Calculated results with some random noise added

cubic indium phosphide (F-43m), Si–Sn defect pair (Si<sub>In</sub>–Sn<sub>In</sub>) by approximate HSE (remark: at or just beyond a band edge in HSE06) → (+1/+2) CTL above the VBM 1.23 eV
monoclinic HfO2 (P21/c), Nb on Hf's site next to interstitial N by approximate HSE (remark: Nb_Hf–N_i(-2) can rearrange into a lower defect; Nb_Hf–N_i(-3) can rearrange into a lower defect; Nb_Hf–N_i can rearrange into a lower defect) → (-3/-2) CTL above the VBM 4.65 eV
wurtzite gallium nitride (P6<sub>3</sub>mc), Si–N defect pair (Si<sub>Ga</sub>–N<sub>i</sub>) by approximate HSE → (0/+1) CTL above the VBM 1.97 eV
low quartz (silica), Ge–Na defect pair (Ge<sub>Si</sub>–Na<sub>i</sub>) by approximate HSE (remark: the host may rearrange around Ge_Si–Na_i(-1)) → (-1/+1) CTL above the VBM 5.48 eV